Bi2TeSe2 (Pnma), (100) surface; ML-r2SCAN+rVV10; ionization potential (IP): 5.3 eV
Li5YS4 (P2/m), (10-3) surface; ML-DFT (r2SCAN); ionization potential (IP): 5.2 eV
LaMoO4F (P21/c), (10-2) surface; ML-r2SCAN+rVV10; ionization potential (IP): 7.9 eV
MnTe (Ibam), (011) surface; ML-DFT (r2SCAN); ionization potential (IP): 5.5 eV
Cu3AgP8 (P21), (001) surface; ML-DFT (r2SCAN); ionization potential (IP): 4.7 eV
La3BeAlS7 (P63), (11-20) surface; ML-r2SCAN+rVV10; ionization potential (IP): 4.6 eV
Be3AlAsSe3 (R3m), (11-20) surface; ML-DFT (r2SCAN); ionization potential (IP): 5.8 eV
Rb4CdMo2O6Cl6 (R-3m), (0001) surface; ML-r2SCAN+rVV10; ionization potential (IP): 6.6 eV
Mg6Ti9N16 (C2/m), (311) surface; ML-DFT (r2SCAN); ionization potential (IP): 4.4 eV
Rb2TiTeO6 (Fm-3m), (100) surface; ML-DFT (r2SCAN); ionization potential (IP): 4.3 eV
Ca2CdP2 (Cmc21), (010) surface; ML-DFT (r2SCAN); ionization potential (IP): 3.5 eV
Na2RaNb2O7 (I4/mmm), (001) surface; ML-r2SCAN+rVV10; ionization potential (IP): 4.8 eV
K6Sn2Pb4S9 (P1), (1-10) surface; ML-r2SCAN+rVV10; ionization potential (IP): 3.9 eV
CsKMnBr4 (P21/c), (110) surface; ML-r2SCAN+U; ionization potential (IP): 6.0 eV
SrTi(BO3)2 (R-3), (10-14) surface; ML-DFT (r2SCAN); ionization potential (IP): 6.5 eV
RbF3 (P212121), (102) surface; ML-r2SCAN+D4; ionization potential (IP): 7.7 eV
Fe3AlO6 (Pna21), (010) surface; ML-r2SCAN+U; ionization potential (IP): 6.6 eV
MoOF4 (I4), (110) surface; ML-DFT (r2SCAN); ionization potential (IP): 10.3 eV
Ba2TlCuBi2Se6 (P1), (010) surface; ML-r2SCAN+rVV10; ionization potential (IP): 4.7 eV
C8H16N2O2S2 (P21/c), (001) surface; ML-r2SCAN+rVV10; ionization potential (IP): 5.3 eV
Ba2PbUO6 (R-3), (10-11) surface; ML-r2SCAN+rVV10; ionization potential (IP): 3.8 eV
KRaY(BO3)2 (R3m), (11-20) surface; ML-DFT (r2SCAN); ionization potential (IP): 4.7 eV
SiGe2O6 (P-31m), (10-11) surface; ML-r2SCAN+rVV10; ionization potential (IP): 8.0 eV
MgGaCrO4 (P1), (111) surface; ML-r2SCAN+U; ionization potential (IP): 5.1 eV
ordered CdTe0.5S0.5 (I-42d), (110) surface; ML-r2SCAN+rVV10; ionization potential (IP): 5.9 eV
MnSnO3 (R-3c), (11-20) surface; ML-r2SCAN+rVV10; ionization potential (IP): 5.6 eV
Zn5Sn3P6Te2 (I-43m), (111) surface; ML-r2SCAN+rVV10; ionization potential (IP): 5.3 eV
RbHSO4 (Pc), (111) surface; ML-DFT (r2SCAN); ionization potential (IP): 6.8 eV
KSi2N3 (Cmc21), (221) surface; ML-DFT (r2SCAN); ionization potential (IP): 3.9 eV
HfNb2ON4 (Cmcm), (010) surface; ML-DFT (r2SCAN); ionization potential (IP): 6.2 eV
MgBe3SnN4 (P3m1), (11-20) surface; ML-DFT (r2SCAN); ionization potential (IP): 4.7 eV
BaRaDy4O8 (Pmc21), (011) surface; ML-DFT (r2SCAN) (remark: 4f levels left out); ionization potential (IP): 4.4 eV